Estimates for ideal, clean interfaces

Within ML-estimated r²SCAN+rVV10, tetragonal Zr2Ni(110) deposited on tetragonal Mn3Ga(001) is found to have an ideal work of separation (W_sep) of 3.47 J/m².
cubic ThTe(110) deposited on hexagonal BN(0001) was studied in ML-estimated r²SCAN+rVV10 (remark: this method failed a lab check: work of separation), where its ideal work of separation (W_sep) equals 0.42 J/m².
cubic Pt(111) deposited on hexagonal YCu5(10-10) was studied in ML-estimated r²SCAN+rVV10, where its ideal work of separation (W_sep) equals 4.57 J/m².
Pmmn CuTe(001) on Fm-3m LaN(100) was studied in ML-estimated r²SCAN+rVV10 (remark: this method failed a lab check: work of separation), where its ideal work of separation (W_sep) equals 0.66 J/m².
TiO2(101) (rutile type) covered by Cr(110) was studied in ML-estimated r²SCAN+rVV10 (remark: this method failed a lab check: a work of adhesion's change between two substrates), where its separation work equals 2.21 J/m².
Within ML-estimated r²SCAN+rVV10, monoclinic Pt6Si5(001) deposited on trigonal La2O3(0001) (remark: this method failed a lab check: work of separation) is found to have an ideal work of separation (W_sep) of 1.61 J/m².
tetragonal CoPt(100) deposited on cubic LaAlO3(110) was studied in ML-estimated r²SCAN+rVV10 (remark: this method failed a lab check: work of separation), where its ideal work of separation (W_sep) equals 1.94 J/m².
Within ML-estimated r²SCAN+rVV10, cubic Au(110) deposited on cubic ZrRh3(110) is found to have an ideal work of separation (W_sep) of 4.24 J/m².
tetragonal Nb5Se4(100) deposited on trigonal Nd2O2Se(0001) was studied in ML-estimated r²SCAN+rVV10 (remark: this method failed a lab check: work of separation), where its ideal work of separation (W_sep) equals 0.45 J/m².
cubic YAg(110) deposited on tetragonal CaWO4(001) was studied in ML-estimated r²SCAN+rVV10 (remark: this method failed a lab check: work of separation), where its ideal work of separation (W_sep) equals 1.3 J/m².
Within ML-estimated r²SCAN+rVV10, Cmcm NbB(010) on P-3m1 SrMg2Sb2(0001) (remark: this method failed a lab check: work of separation) is found to have an ideal work of separation (W_sep) of 2.03 J/m².
tetragonal InBi(001) deposited on cubic Rb2SnCl6(100) was studied in ML-estimated r²SCAN+rVV10 (remark: this method failed a lab check: work of separation), where its ideal work of separation (W_sep) equals 0.18 J/m².
Within ML-estimated r²SCAN+rVV10, tetragonal Sn(100) deposited on cubic CaF2(111) (remark: this method failed a lab check: work of separation) is found to have an ideal work of separation (W_sep) of 0.3 J/m².
Within ML-estimated r²SCAN+rVV10, orthorhombic ZrSi(001) deposited on cubic Pt(111) is found to have an ideal work of separation (W_sep) of 4.64 J/m².
I4/mmm Pa(101) on Pbca HfO2(010) was studied in ML-estimated r²SCAN+rVV10 (remark: this method failed a lab check: work of separation), where its ideal work of separation (W_sep) equals 2.84 J/m².
hexagonal Ho(0001) deposited on cubic MgAg(110) was studied in ML-estimated r²SCAN+rVV10, where its ideal work of separation (W_sep) equals 2.19 J/m².
P4/mbm V3B2(201) on R32 Ni3S2(01-12) was studied in ML-estimated r²SCAN+rVV10, where its ideal work of separation (W_sep) equals 4.37 J/m².
Within ML-estimated r²SCAN+rVV10, tetragonal MoSi2(001) deposited on hexagonal Pr(0001) is found to have an ideal work of separation (W_sep) of 3.34 J/m².
cubic Li2Te(111) deposited on tetragonal LaSF(001) was studied in ML-estimated r²SCAN+rVV10, where its ideal work of separation (W_sep) equals 0.5 J/m².
Within ML-estimated r²SCAN+rVV10, Fm-3m Li2S(110) on I4mm BaSrTi2O6(100) [perovskite (110)] is found to have an ideal work of separation (W_sep) of 0.85 J/m².
cubic MgPd(100) deposited on cubic ZrRu(110) was studied in ML-estimated r²SCAN+rVV10, where its ideal work of separation (W_sep) equals 3.6 J/m².
Within ML-estimated r²SCAN+rVV10, tetragonal Nb3Si2(111) deposited on cubic LaZn(100) is found to have an ideal work of separation (W_sep) of 3.07 J/m².
rock salt-type ZrC(001) covered by Ni(001) was studied in ML-estimated r²SCAN+rVV10 (remark: this method has passed no lab check, and failed one on pairs that react), where its separation work equals 3.34 J/m².
trigonal ZrTe2(0001) deposited on tetragonal Hf2Ge(112) was studied in ML-estimated r²SCAN+rVV10, where its ideal work of separation (W_sep) equals 1.53 J/m².
orthorhombic GeS(100) deposited on rhombohedral Bi2GeTe4(0001) was studied in ML-estimated r²SCAN+rVV10, where its ideal work of separation (W_sep) equals 0.3 J/m².
cubic HfN(100) deposited on cubic Cu(110) was studied in ML-estimated r²SCAN+rVV10, where its ideal work of separation (W_sep) equals 2.34 J/m².
Within ML-estimated r²SCAN+rVV10, monoclinic Ni3Sn4(100) deposited on orthorhombic Ni3B(001) is found to have an ideal work of separation (W_sep) of 4.07 J/m².
tetragonal GdVO4(110) deposited on 4H SiC(10-10) was studied in ML-estimated r²SCAN+rVV10, where its ideal work of separation (W_sep) equals 2.23 J/m².
Within ML-estimated r²SCAN+rVV10, cubic PrCd(100) deposited on hexagonal WS2(0001) (remark: this method failed a lab check: work of separation) is found to have an ideal work of separation (W_sep) of 1.28 J/m².
Within ML-estimated r²SCAN+rVV10, hexagonal Lu(0001) deposited on rhombohedral KYS2(0001) (remark: this method failed a lab check: work of separation) is found to have an ideal work of separation (W_sep) of 0.23 J/m².
Within ML-estimated r²SCAN+rVV10, trigonal Ta2C(0001) deposited on rhombohedral Al2O3(01-12) (remark: this method failed a lab check: work of separation) is found to have an ideal work of separation (W_sep) of 2.32 J/m².
tetragonal Cu2CdGeTe4(001) deposited on rhombohedral RbLaO2(0001) was studied in ML-estimated r²SCAN+rVV10, where its ideal work of separation (W_sep) equals 0.31 J/m².